Calculated results with some random noise added

## alpha-Al2O3 (R-3c), Zr atom occupying an Al site beside Y in place of one Al atom
approximate HSE06 results
remark: some electrons of Y_Al–Zr_Al(-2) may be the host's own
pair binding energy (Y_Al(0) + Zr_Al(-1) + e⁻ → Y_Al–Zr_Al(-2)): 0.55 eV

## anatase TiO2, substitutional N on the O sublattice paired with N replacing an O atom
approximate HSE06 results
remark: N_O–N_O(+8) has rearranged away from the named sites; N_O–N_O(+8) may not be converged; a level of N_O–N_O may be missing
defect-pair binding energy for N_O(+4) + N_O(+4) → N_O–N_O(+8): -0.16 eV

## monoclinic HfO2, Al at a Hf site paired with a Nb_Hf substitution
approximate HSE06 results
binding energy (positive if they attract) (Al_Hf(-1) + Nb_Hf(0) → Al_Hf–Nb_Hf(-1)): -0.2 eV

## β-Si3N4, nearest-neighbor pair of substitutional Si on the N sublattice and B at a Si site
approximate HSE06 results
remark: B_Si–Si_N can rearrange into a lower defect
binding energy for B_Si(0) + Si_N(+2) → B_Si–Si_N(+2): 3.93 eV